Surrogate-model predictions

tetragonal PaAs2(001) on cubic indium phosphide (110) was studied in estimated r2SCAN+rVV10 (remark: this method failed a lab check: work of separation), where its work of separation (WoS) equals 1.1 J m⁻².

Within estimated r2SCAN+rVV10, P-3m1 Pr2O2S(01-11) on Amm2 BaTiO3(100) is found to have a work of separation (WoS) of 1.69 J m⁻².

Within estimated r2SCAN+rVV10, P6/mmm LaGa2(10-11) on Im-3m Mo(110) is found to have a work of separation (WoS) of 3.12 J m⁻².

Within estimated r2SCAN+rVV10, orthorhombic Y3Ge5(001) on cubic barium stannate (110) (remark: this method failed a lab check: work of separation) is found to have a work of separation (WoS) of 1.95 J m⁻².

Fm-3m LaSe(100) on Fm-3m Co2FeSi(110) was studied in estimated r2SCAN+rVV10, where its work of separation (WoS) equals 1.92 J m⁻².

hexagonal nickel antimonide (0001) on tetragonal tantalum dioxide (100) was studied in estimated r2SCAN+rVV10, where its work of separation (WoS) equals 1.59 J m⁻².

P-3m1 PtTe2(0001) on P-31m SrSb2O6(11-20) was studied in estimated r2SCAN+rVV10 (remark: this method failed a lab check: work of separation), where its work of separation (WoS) equals 0.43 J m⁻².

Within estimated r2SCAN+rVV10, cubic LuRh2(100) on tetragonal calcium peroxide (001) (remark: this method failed a lab check: work of separation) is found to have a work of separation (WoS) of 3.85 J m⁻².

monoclinic gallium(III) selenide (010) on rhombohedral Ba2BiSbO6(10-14) was studied in estimated r2SCAN+rVV10, where its work of separation (WoS) equals 0.63 J m⁻².

cubic yttrium dihydride (110) on tetragonal Hf3Si2(100) was studied in estimated r2SCAN+rVV10, where its work of separation (WoS) equals 2.26 J m⁻².

P6422 TaSi2(10-10) on Im-3m Fe(110) was studied in estimated r2SCAN+rVV10, where its work of separation (WoS) equals 3.96 J m⁻².

Within estimated r2SCAN+rVV10, Pm-3m HfIr3(111) on P-3m1 Ba5Nb4O15(0001) (remark: this method failed a lab check: work of separation) is found to have a work of separation (WoS) of 1.44 J m⁻².